Output of a DFT surrogate (not first-principles results).

| Crystal | Space group | Case | Method | Result |
|---|---|---|---|---|
| In2 K1 La1 S5 | P2_1/c | absolute temperature 300 K | ML-r2SCAN+rVV10 | lattice thermal conductivity without isotope scattering 0.83 W/m·K |
| O10 Sn3 Sr4 | I4/mmm | - | ML-r²SCAN | electronic contribution to the dielectric constant 3.75 |